# Learned estimates of DFT results for possibly hypothetical materials

AgZnAu4Se8 in F-43m
functional: ML-r²SCAN
remark: without LO-TO splitting
maximum zone-center phonon frequency (no LO-TO splitting): 221 cm^-1